Th2HfNbSb2 (space group Pmmm) by ML-r²SCAN => ΔHf -0.63 eV/atom
junction between Ge0.0625Si0.9375 and Ga0.9375Al0.0625As grown on Ge(110) by ML-HSE06+SOC (remark: this method failed a lab check) => hole barrier from Si0.9375Ge0.0625 into Al0.0625Ga0.9375As 0.02 eV
junction between Ba0.5Sr0.5Hf0.5Sn0.5O3 and strontium zirconate grown on Ca0.5Pb0.5Zr0.5Hf0.5O3(001) by an ML model of a dielectric-dependent hybrid+SOC (remark: this method failed a lab check) => electron barrier from Ba0.5Sr0.5Hf0.5Sn0.5O3 into SrZrO3 -0.76 eV
Ti5Te3 (space group P63/mcm), (10-11) facet by ML-r²SCAN => electron work function 3.64 eV
hexagonal indium nitride (10-10) deposited on L12 CuAu3(110) by ML-r2SCAN+rVV10 (remark: this method failed a lab check) => work of separation per unit area 2.15 J/m2
amorphous S-As-Ge (40 at.% As and 14 at.% Ge, balance S) by ML-r2SCAN+D3 (remark: a learned potential made the glass) => energy of formation per atom -0.08 eV/atom
LiLaInNbN4 (space group I-4) by ML-r²SCAN => G-modulus 39.1 GPa
GaCr on amorphous SiO2 by ML-r²SCAN (remark: a learned potential made the glass; this method failed a lab check) => effective metal work function 4.27 eV